Cd$_5$SeS$_4$ in R3m, Fe$_\text{Cd}$, under the most favorable growth conditions for the defect
functional: ML-r2SCAN+rVV10 with HSE06 band edges
remark: further charges may be stable
formation energy for E$_F$ in the middle of the band gap: 0.22 eV

Rb$_2$HgSnSe$_4$ in I$\bar{4}$2m, V$_\text{Rb}$, under the most favorable growth conditions for the defect
functional: ML-r2SCAN with HSE06 band edges
remark: further charges may be stable
formation energy for E$_F$ in the middle of the band gap: 0.48 eV

Mg$_6$MnBe$_2$Te$_6$Se$_3$ in Cmc2$_1$, Al$_\text{Te}$, under the most favorable growth conditions for the defect
functional: ML-r2SCAN+rVV10 with HSE06 band edges
remark: further charges may be stable
formation energy for E$_F$ in the middle of the band gap: 3.64 eV

Na$_2$ZnSiTe$_3$S in Cm, F$_\text{Te}$, under the most favorable growth conditions for the defect
functional: ML-r2SCAN with HSE06 band edges
remark: further charges may be stable
formation energy for E$_F$ in the middle of the band gap: 1.34 eV

CdInPS in R3m, H$_\text{i}$
functional: an ML model of the study of a defect (r2SCAN, against HSE06's band edges)
remark: further charges may be stable
ΔE$_f$ of the defect at midgap under optimal growth conditions for its formation: 1.17 eV

MgCd$_4$S$_5$ in I$\bar{4}$, Ce$_\text{Cd}$, under the most favorable growth conditions for the defect
functional: ML-r2SCAN+rVV10 with HSE06 band edges
remark: further charges may be stable
formation energy for E$_F$ in the middle of the band gap: 0.78 eV

LuBi3O6 in R-3, Zr on Bi's site, in the growth that favours it most
functional: ML-r2SCAN with HSE06 band edges
remark: further charges may be stable
formation energy for E$_F$ in the middle of the band gap: 0.59 eV

1:2 ordered perovskite Ba$_3$MgTa$_2$O$_9$, Li$_\text{Mg}$, under the most favorable growth conditions for the defect
functional: ML-r2SCAN with HSE06 band edges
remark: further charges may be stable
formation energy for E$_F$ in the middle of the band gap: -0.44 eV

LiNbIrIn in F$\bar{4}$3m, Mg$_\text{Li}$, under the most favorable growth conditions for the defect
functional: ML-r2SCAN with HSE06 band edges
remark: further charges may be stable
formation energy for E$_F$ in the middle of the band gap: 0.52 eV

orthorhombic ZnAs, Si$_\text{As}$, under the most favorable growth conditions for the defect
functional: ML-r2SCAN with HSE06 band edges
remark: further charges may be stable
formation energy for E$_F$ in the middle of the band gap: 0.99 eV

In$_7$AlSb$_8$ in F$\bar{4}$3m, Zn$_\text{Al}$
functional: an ML model of the study of a defect (r2SCAN+rVV10, against HSE06's band edges)
remark: further charges may be stable
ΔE$_f$ of the defect at midgap under optimal growth conditions for its formation: 0.05 eV

MgBaTe$_2$ in I$\bar{4}$2d, Sc$_\text{Ba}$, under the most favorable growth conditions for the defect
functional: ML-r2SCAN+rVV10 with HSE06 band edges
remark: further charges may be stable
formation energy for E$_F$ in the middle of the band gap: 0.90 eV

Li$_2$AgCuS$_2$ in Ibam, B$_\text{i}$
functional: an ML model of the study of a defect (r2SCAN+rVV10, against HSE06's band edges)
remark: further charges may be stable
ΔE$_f$ of the defect at midgap under optimal growth conditions for its formation: 4.51 eV

Sc4Al4O11 in P1, Mg on Sc's site, in the growth that favours it most
functional: ML-r2SCAN with HSE06 band edges
remark: further charges may be stable
formation energy for E$_F$ in the middle of the band gap: -0.50 eV

BaSr$_3$Ti$_4$O$_{12}$ in I4mm, Zn$_\text{i}$
functional: an ML model of the study of a defect (r2SCAN, against HSE06's band edges)
remark: further charges may be stable
ΔE$_f$ of the defect at midgap under optimal growth conditions for its formation: 1.82 eV

La$_2$S$_2$Te in P3$_1$, F$_\text{S}$, under the most favorable growth conditions for the defect
functional: ML-r2SCAN with HSE06 band edges
remark: further charges may be stable
formation energy for E$_F$ in the middle of the band gap: 0.07 eV